Machine-learning estimates, not calculations

Li(110) bonded to Ti-terminated Ti2GaC(0001); ML-r2SCAN+rVV10 (remark: this method has passed no lab check, and failed one on pairs that react); ideal work of separation: 2.05 J/m2
Bi2GeO5(100) (Cmc2_1) grown on Cu3VSe4(100) (P-43m); ML-r2SCAN+rVV10; ideal work of separation: 0.62 J/m2
P63mc MgTe(11-20) on Cmc21 Cs2S3(010); ML-r2SCAN+rVV10; ideal work of separation: 0.41 J/m2
NbB2(0001) (P6/mmm) grown on KLaTe2(0001) (R-3m); ML-r2SCAN+rVV10 (remark: this method failed a lab check: work of separation); ideal work of separation: 0.5 J/m2